Estimates from a network trained on simulations for possibly hypothetical materials (not calculations)

Crystal & Space group & Method & Result \\
\hline
KNdP4O12 & P-43m & ML-r²SCAN+rVV10, averaged at 300 K & direction-averaged hole mass 9.1 mₑ \\
Zn$_3$PBr$_2$Cl & Pm, monoclinic & ML-r²SCAN+rVV10 & m$_h$* 0.48 mₑ \\
CH$_3$Cl$_3$Sn & Pnma, orthorhombic & ML-r²SCAN+rVV10 & m$_h$* 3.5 mₑ \\
GaZnPS & R3m, rhombohedral & ML-r²SCAN & m$_h$* 0.50 mₑ \\
TiTl$_2$Br$_2$Cl$_4$ & C2/m, monoclinic & ML-r²SCAN+rVV10 & m$_h$* 1.27 mₑ \\
PdBaBr$_4$ & Fddd, orthorhombic & ML-r²SCAN & m$_h$* 3.7 mₑ \\
indium oxyfluoride (InOF) & I$\bar{4}$, tetragonal & ML-r²SCAN+rVV10 & m$_h$* 3.8 mₑ \\
V$_3$Nb$_2$Ti$_2$I$_{13}$Br$_7$ & C2/m, monoclinic & ML-r²SCAN+U+rVV10 & m$_h$* 5.6 mₑ \\
Al$_4$Co$_2$Zn$_3$O$_{12}$ & C2/m, monoclinic & ML-r²SCAN+U & m$_h$* 5.5 mₑ \\
CaB$_{13}$C$_2$ & Imma, orthorhombic & ML-r²SCAN & m$_h$* 0.97 mₑ \\
YBiH2F8 & Cmcm & ML-r²SCAN & m$_h$* 3.09 mₑ \\
LaAlN2 & P21/c & ML-r²SCAN & m$_h$* 1.11 mₑ \\
AlMgY$_3$S$_7$ & Pcca, orthorhombic & ML-r²SCAN & m$_h$* 1.34 mₑ \\
YCl4 & C2/m & ML-r²SCAN+rVV10 & m$_h$* 5.2 mₑ \\
CeKRbBr$_6$ & P$\bar{3}$1c, trigonal & ML-r²SCAN+rVV10 & m$_h$* 15.0 mₑ \\
K7RbAc4Bi4F32 & P4mm, #99 & ML-r²SCAN & m$_h$* 4.7 mₑ \\
Au$_3$PbO$_6$ & R$\bar{3}$, rhombohedral & ML-r²SCAN & m$_h$* 2.64 mₑ \\
S6H4Cl2 & P21/c & ML-r²SCAN+rVV10 & m$_h$* 2.72 mₑ \\
GaZn$_2$RbSe$_4$ & I$\bar{4}$2m, tetragonal & ML-r²SCAN+rVV10 & m$_h$* 0.84 mₑ \\
YLi$_2$NaP$_2$ & P$\bar{3}$m1, trigonal & ML-r²SCAN+rVV10 & m$_h$* 0.38 mₑ \\
Sr2La3Cr3Te2O15 & Cmmm & ML-r²SCAN+U & m$_h$* 4.8 mₑ \\
HgZn$_2$P$_2$O$_8$ & R3m, rhombohedral & ML-r²SCAN & m$_h$* 2.51 mₑ \\
Zn$_2$Ba$_2$SiSb$_4$S$_3$O$_{10}$ & P$\bar{1}$, triclinic & ML-r²SCAN+rVV10 & m$_h$* 2.75 mₑ \\
germanium disulfide (GeS$_2$) & Fdd2, orthorhombic & ML-r²SCAN+rVV10, averaged at 300 K & direction-averaged hole mass 4.8 mₑ \\
C$_{10}$H$_8$Cl$_2$Fe & P$\bar{1}$, triclinic & ML-r²SCAN+rVV10 & m$_h$* 33 mₑ \\
Ag2HgIF3 & P-1 & ML-r²SCAN+rVV10 & m$_h$* 1.74 mₑ \\
Mo$_4$BiSn$_3$CuMg$_3$O$_{24}$ & P4$_2$nm, tetragonal & ML-r²SCAN+U & m$_h$* 3.08 mₑ \\
CoCa$_2$O$_4$ & P2$_1$/c, monoclinic & ML-r²SCAN+U & m$_h$* 13.3 mₑ \\
TlLiRb$_2$Br$_6$ & Fm$\bar{3}$m, cubic & ML-r²SCAN+rVV10 & m$_h$* 1.46 mₑ \\
BaSeO3 & P21/c & ML-r²SCAN & m$_h$* 5.5 mₑ \\
Rb2TcI5Br & I4mm & ML-r²SCAN+rVV10 & m$_h$* 0.88 mₑ \\
Se$_{14}$H$_{18}$BrTiOS & P2$_1$, monoclinic & ML-r²SCAN+rVV10 & m$_h$* 11.9 mₑ \\